Estimates for ideal, clean interfaces

With surrogate r2SCAN+rVV10, we obtain for Pnna GeAsSe(001) on I4/mmm OsAl2(001) a separation work of 1.04 J/m².
With surrogate r2SCAN+rVV10, we obtain for Ni(111) in contact with CaMoO4(001) (remark: this method failed a lab check: a work of adhesion's change between two substrates) an ideal work of separation (W_sep) of 1.02 J/m².
With surrogate r2SCAN+rVV10, we obtain for YIr2(110) on top of YAlO3(100) (remark: this method failed a lab check: work of separation) a separation work of 2.09 J/m².
Calculations on RuS2(100) on top of AgAuF4(100) with surrogate r2SCAN+rVV10 yield a separation work of 0.92 J/m².
With surrogate r2SCAN+rVV10, we obtain for Fm-3m RbI(100) on C2/m Y2Si2O7(110) a separation work of 0.38 J/m².
Calculations on Cu2ZnGeSe4(001) on top of CuScS2(11-20) with surrogate r2SCAN+rVV10 yield a separation work of 0.56 J/m².
With surrogate r2SCAN+rVV10, we obtain for Ta5Si3(110) on top of NbTe2(20-1) a separation work of 1.98 J/m².
Calculations on Ba2BiSbO6(0001) on top of BaPbO3(110) with surrogate r2SCAN+rVV10 yield a separation work of 1.32 J/m².
Calculations on R-3m Sb2Te3(0001) on P-421m BaSe3(101) with surrogate r2SCAN+rVV10 yield a separation work of 0.33 J/m².
Calculations on Nb3Se4(11-20) on top of WSe2(0001) with surrogate r2SCAN+rVV10 (remark: this method failed a lab check: work of separation) yield a separation work of 0.19 J/m².
Calculations on Ni(100) on top of ferroelectric orthorhombic HfO2(100) with surrogate r2SCAN+rVV10 (remark: this method failed a lab check: work of separation) yield a separation work of 1.92 J/m².
With surrogate r2SCAN+rVV10, we obtain for Cmcm FeAl6(001) on C2/m Nb2Se(100) a separation work of 1.93 J/m².